crystal, symmetry, method, enthalpy of formation [eV per atom]
CrTi4Te8, #12, ML-r²SCAN+rVV10, -0.79
CrPd15Sb4, P4/mmm, ML-r2SCAN, -0.32
Na2CaNpS4, P2/m, ML-r²SCAN+rVV10, -1.90
Ta19Zr19NbN40, #8, ML-r2SCAN, -1.54
La3Zn9Ga4Ni2Pd5, #26, ML-r2SCAN, -0.56
Rh3AgZn12, #123, ML-r2SCAN, -0.28
Th3Zn4AgPt, #156, ML-r2SCAN, -0.47
Ba3Pd2Bi7, #65, ML-r²SCAN+rVV10, -0.64